AlAs3InO18P3 (space group Cc) (at 300 kelvin) was studied in ML-r2SCAN meta-GGA, where its isotopically pure lattice thermal conductivity equals 2.48 W/m·K.
PdAu17Ga36 (space group P4/mmm) was studied in ML-r2SCAN meta-GGA, where its enthalpy of formation equals -0.22 eV atom⁻¹.
Within ML-HSEsol, Hf2S6SnSr (space group Pmn21) is found to have a static dielectric constant ε0 of 37.4.
Within ML-r2SCAN meta-GGA, amorphous Y51Hf49 oxide (remark: a learned potential made the glass) is found to have a low-frequency dielectric constant of 19.1.
Within ML-r2SCAN meta-GGA, C6H8N2O3 (space group Pnma) is found to have a static dielectric constant ε0 of 4.16.
Cu on Hf's site in HfW2O8 (space group P213) (in the growth that favours it most) was studied in ML-r2SCAN with HSE06 band edges (remark: further charges may be stable), where its midgap formation energy equals 2.26 eV.
AlS4Y6 (space group Cmcm) was studied in ML-r2SCAN meta-GGA, where its estimated band gap equals 0.00 eV.
Within ML-r2SCAN+rVV10 with HSE06 band edges, Ga(010) on ZnWO4(010) is found to have an n-SBH of 0.47 eV.
Within ML-r2SCAN+rVV10 with HSE06 band edges, Pt(001) on rutile-structured TiO2(101) is found to have an n-SBH of 0.95 eV.
Dy2NiSi2 (space group C2/m) was studied in ML-r2SCAN meta-GGA, where its plasma frequency equals 2.50 eV.
Within ML-r2SCAN with HSE06 band edges, a nitrogen dopant on an oxygen site (N_O) in InO24P6Sb3 (space group Pc) (at the allowed chemical potentials that minimize its formation energy) (remark: further charges may be stable) is found to have a midgap formation energy of 3.44 eV.
Ir3Nd3O11Ta3 (space group Cmc21) was studied in ML-r2SCAN meta-GGA, where its plasma frequency equals 2.05 eV.